Estimates for ideal, clean interfaces

With surrogate r²SCAN+rVV10, we obtain for a Co2FeAl(100)/LaCuO3(01-12) stack a work of interfacial separation of 5.02 J/m2. With surrogate r²SCAN+rVV10, we obtain for an YH2(111)/V3Si(111) stack a work of interfacial separation of 2.79 J/m2. With surrogate r²SCAN+rVV10, we obtain for a Pd4S(100)/YOF(0001) stack (remark: this method failed a lab check: work of separation) a work of interfacial separation of 0.52 J/m2. With surrogate r²SCAN+rVV10, we obtain for a Ba2SnO4(001)/Mg2NF(001) stack a work of interfacial separation of 1.53 J/m2. Calculations on a Nb3Te(111)/Tl2O(0001) stack with surrogate r²SCAN+rVV10 (remark: this method failed a lab check: work of separation) yield a work of interfacial separation of 1.34 J/m2. Calculations on a TaS2(0001)/FeNi3(110) stack with surrogate r²SCAN+rVV10 yield a work of interfacial separation of 2.17 J/m2. With surrogate r²SCAN+rVV10, we obtain for a tetragonal MoO2(100)/Ni3Si(110) stack a work of interfacial separation of 2.19 J/m2. Calculations on a Zr2Si(001)/TaC(100) stack with surrogate r²SCAN+rVV10 yield a work of interfacial separation of 3.17 J/m2. With surrogate r²SCAN+rVV10, we obtain for Pnma YScO3(100) on P-4m2 Ga2AsP(100) [zincblende (110)] a work of interfacial separation of 1.42 J/m2. Calculations on P42/mnm MoO2(001) on Im-3m Cr(110) with surrogate r²SCAN+rVV10 yield a work of interfacial separation of 2.98 J/m2. With surrogate r²SCAN+rVV10, we obtain for P-3m1 Tm2O2S(0001) on Fm-3m Rb2PbCl6(111) a work of interfacial separation of 0.44 J/m2. With surrogate r²SCAN+rVV10, we obtain for MoSi2(001) (molybdenum disilicide structure) covered by Y(0001) (remark: this method has passed no lab check, and failed one on pairs that react) a work of separation (WoS) of 3.8 J/m2.